# ML estimates (not calculations)

Formula  Symmetry  Case  Theory  Remark  Result
ZrCr2/silicon(110) metal-semiconductor junction  -  -  ML-r2SCAN with HSE06 band edges  this method failed a lab check  Schottky barrier Φn 0.37 eV
amorphous La65Zr24Si11 oxide  -  -  ML-r2SCAN  a learned potential made the glass  DC dielectric constant 23.3
Ni2PdSn4  R-3m  -  ML-r2SCAN  -  electrical resistivity at 300 K 8.3 μΩ cm
Ga26BP27  P1  (101) slab  ML-r2SCAN  -  VBM depth below vacuum 5.53 eV
CoHgKCl5  C2/c  -  ML-HSE06  -  predicted bandgap 3.31 eV
gadolinium oxide (110) covered by platinum silicide (011)  -  -  ML-r2SCAN+rVV10  this method failed a lab check  W_sep 1.91 J/m^2
crystalline Co3Pt/amorphous hafnium oxide  -  -  ML-r2SCAN  a learned potential made the glass; this method failed a lab check  EWF 4.68 eV
BaCdSe2  P-4m2  Ba vacancy diffusion, ion charge: 2, path: the easiest  ML-HSE06 on a learned potential's paths  -  E_mig 0.99 eV
ZnPbSrTe3  Pnma  (101) slab  ML-RPBE  -  DFT (RPBE) adsorption energy for H* 0.98 eV
melt-quenched amorphous Si–Sr–Al–O (31.8 at.% Si, 1 at.% Sr, 1 at.% Al and 66.2 at.% O)  -  -  ML-r2SCAN with HSE06's shift  a learned potential made the glass; this method failed a lab check  predicted Tauc gap energy ET 7.50 eV
K2NaCrF6  R-3m  (01-12) surface, from the bulk band edges  ML-HSE06  -  VBM depth below vacuum 6.19 eV
I-42m Cu2CdGeTe4(001) on F-43m ZnTe(110), fit 2  -  -  ML-r2SCAN+rVV10  this method failed a lab check  W_sep 0.29 J/m^2
Al2Pb2S6  P21/c  -  ML-r2SCAN+rVV10  -  isotropic average of the lattice thermal conductivity tensor at room temperature without isotopic disorder (phonon Boltzmann equation, r2SCAN meta-GGA) 0.66 W/m-K
monolayer ZrS3 on Ru(11-20)  -  -  ML-r2SCAN+rVV10 with HSE06 band edges  this method failed a lab check  Schottky barrier Φn 0.15 eV
1L-PtS2/silver(110)  -  -  ML-r2SCAN+rVV10 with HSE06 band edges  this method failed a lab check  Schottky barrier Φn 0.77 eV
amorphous Ti36Ir34Nb30 oxide  -  -  ML-r2SCAN with HSE06's shift  a learned potential made the glass; this method failed a lab check  predicted Tauc gap energy ET 3.72 eV
AlZnB2  Fm-3m  -  ML-r2SCAN  -  enthalpy of formation 0.26 eV atom⁻¹
MoTl2F5  Pnma  -  ML-r2SCAN+U+rVV10  -  K0 33.7 GPa
bismuth oxychloride (001) covered by sodium bromide (100)  -  -  ML-r2SCAN+rVV10  this method failed a lab check  W_sep 0.26 J/m^2
Bi2Se3  Pnma  Sn incorporated on the Bi sublattice (Sn_Bi)  ML-HSE06  further charges may be stable  acceptor level (0/-) above Ev 0.60 eV
In2As  P-3m1  (0001) slab  ML-r2SCAN  -  work function 3.89 eV
Sn2TlScSr2O8  P-1  -  ML-r2SCAN+U  -  shear modulus G 62 GPa
melt-quenched amorphous La–Nb–Hf–O (18 at.% La, 10.4 at.% Nb, 6.2 at.% Hf and 65.4 at.% O)  -  -  ML-r2SCAN with HSE06's shift  a learned potential made the glass; this method failed a lab check  predicted Tauc gap energy ET 4.69 eV
melt-quenched amorphous Ge–Sc–O (29.1 at.% Ge, 5.1 at.% Sc and 65.8 at.% O)  -  -  an ML model of a learned potential  -  mass per unit volume 3.33 g/cc
Ca2CoVO6  P21/c  -  ML-r2SCANh  -  ion-clamped dielectric constant 7.27
melt-quenched amorphous SbTeS (atomic ratio Sb:Te:S = 37:30:33)  -  -  ML-r2SCAN+rVV10  a learned potential made the glass  density (d) 4.99 g/cc
praseodymium scandate (001)/strontium indate (100) heterointerface  -  -  ML-r2SCAN+rVV10 with HSE06 band edges  4f levels left out  VBM of the film relative to the substrate 0.33 eV
Dy4Zn3Al3As9  P-3m1  Zn vacancy  ML-r2SCAN with HSE06 band edges  further charges may be stable; 4f levels left out  acceptor level (0/-) above Ev 0.01 eV
Na2RbPO4  Pna21  -  ML-PBEsol  -  predicted bandgap 4.14 eV
melt-quenched amorphous TaSiB (atomic ratio Ta:Si:B = 22:76:2)  -  -  ML-r2SCAN  a learned potential made the glass  density (d) 6.89 g/cc
melt-quenched amorphous Ta–Al–Ti–O (24.7 at.% Ta, 3.3 at.% Al, 1.8 at.% Ti and 70.2 at.% O)  -  -  ML-r2SCAN  a learned potential made the glass  DC dielectric constant 17.2
Bi6AuAg  R-3  -  ML-HSE06  -  predicted bandgap 0.00 eV